# Neural-network predictions for materials that may not exist

1. monoclinic BaGa2As2 (No. 14), As-site Ge (Ge_As), growth conditions most conducive to defect formation: ML-r2SCAN+rVV10 with HSE06 band edges (remark: further charges may be stable) energy of defect formation with the Fermi level at the gap centre 0.40 eV